Calculated results with some random noise added

- HfO2 (Pca21), Br interstitial [+1], polar orthorhombic: approximate HSE06 long-range migration barrier (along [1 0 0]) 1.55 eV
- 4H-SiC, nearest-neighbour configuration of B substituting for Si and a single Be atom replacing Si: approximate HSE06 energy of the -2/-3 transition above the valence band top 2.52 eV